Estimates from a network trained on simulations for possibly hypothetical materials (not first-principles results).

| compound | functional | remark | electron Schottky barrier [eV] |
|---|---|---|---|
| monolayer PbI2 on PtTe | ML-r2SCAN+rVV10 with HSE06 band edges | this method failed a lab check | 0.56 |
| ML WSi$_2$N$_4$ supported on ZrSiS | ML-r2SCAN+rVV10 with HSE06 band edges | this method failed a lab check | 1.91 |
| ML ZrS$_3$ supported on Td-MoTe$_2$ | ML-r2SCAN+rVV10 with HSE06 band edges | this method failed a lab check | 0.25 |
| ML SnO supported on ZrN(100) | ML-r2SCAN+rVV10 with HSE06 band edges | this method failed a lab check | 1.14 |
| ML GaS supported on TaN(100) | ML-r2SCAN+rVV10 with HSE06 band edges | this method failed a lab check | 0.68 |
| ML α-In$_2$Se$_3$ (octahedral In down) supported on Rh(100) | ML-r2SCAN+rVV10 with HSE06 band edges | this method failed a lab check | -0.05 |
| ML SnO supported on Pd(110) | ML-r2SCAN+rVV10 with HSE06 band edges | this method failed a lab check | 2.19 |
| ML WSi$_2$N$_4$ supported on Pb(110) | ML-r2SCAN+rVV10 with HSE06 band edges | this method failed a lab check | 0.63 |
| monolayer WSe2 on Ru(10-10) | ML-r2SCAN+rVV10 with HSE06 band edges | this method failed a lab check | 0.85 |
| ML GaTe supported on Cd(0001) | ML-r2SCAN+rVV10 with HSE06 band edges | this method failed a lab check | 0.36 |
| ML α-In$_2$Se$_3$ (octahedral In down) supported on Ag(110) | ML-r2SCAN+rVV10 with HSE06 band edges | this method failed a lab check | -0.57 |
| ML PtS$_2$ supported on ZrTe$_2$ | ML-r2SCAN+rVV10 with HSE06 band edges | this method failed a lab check | 0.79 |
| ML BiOBr supported on IrO$_2$(110) | ML-r2SCAN+rVV10 with HSE06 band edges | this method failed a lab check | 0.07 |
| monolayer PtTe2 on ZrTe2 | ML-r2SCAN+rVV10 with HSE06 band edges | this method failed a lab check | 0.88 |
| ML phosphorene supported on IrTe$_2$ | ML-r2SCAN+rVV10 with HSE06 band edges | this method failed a lab check | 1.07 |
| ML arsenene supported on Td-WTe$_2$ | ML-r2SCAN+rVV10 with HSE06 band edges | this method failed a lab check | 1.18 |
| ML HfS$_2$ supported on Nb(110) | ML-r2SCAN+rVV10 with HSE06 band edges | this method failed a lab check | 0.44 |
| monolayer MoSSe (S side down) on Al(111) | ML-r2SCAN+rVV10 with HSE06 band edges | this method failed a lab check | 0.28 |
| ML WSe$_2$ supported on NiTe$_2$ | ML-r2SCAN+rVV10 with HSE06 band edges | this method failed a lab check | 1.06 |
| ML MoTe$_2$ supported on Ta$_2$Se | ML-r2SCAN+rVV10 with HSE06 band edges | this method failed a lab check | 0.30 |
| ML MoSe$_2$ supported on Pt$_3$Sn(111) | ML-r2SCAN+rVV10 with HSE06 band edges | this method failed a lab check | 0.82 |
| ML BiOCl supported on Al(110) | ML-r2SCAN+rVV10 with HSE06 band edges | this method failed a lab check | -0.41 |
| ML WSSe (S side down) supported on Cu(100) | ML-r2SCAN+rVV10 with HSE06 band edges | this method failed a lab check | 0.50 |
| ML WSe$_2$ supported on ZrC(100) | ML-r2SCAN+rVV10 with HSE06 band edges | this method failed a lab check | 0.49 |